ML-DFT-r2SCAN gives Y2CoCu3 [R-3m] a plasma frequency ωp of 3.3 eV.

ML-r2SCAN+rVV10 gives C12H11CdI2N3O2 [P-1, no. 2] a formation enthalpy of -0.2 eV per atom.